Estimated by a model fitted to DFT

Within ML-predicted r2SCAN+rVV10, SrMg (110) [Pm-3m] with an YIr<sub>2</sub> (110) [Fd-3m] overlayer is found to have a separation work of 2.91 J m-2.
Within ML-predicted r2SCAN+rVV10, V<sub>3</sub>Si (110) [Pm-3n] with an AuSn<sub>4</sub> (110) [Ccce] overlayer is found to have a separation work of 3.41 J m-2.
Within ML-predicted r2SCAN+rVV10, Fm-3m Pb(100) on P63/mmc Ru(10-10) is found to have a separation work of 2.74 J m-2.
Pbcn W2C(101) on P-3m1 CaO2H2(0001) was studied in ML-predicted r2SCAN+rVV10 (remark: this method failed a lab check: work of separation), where its separation work equals 0.9 J m-2.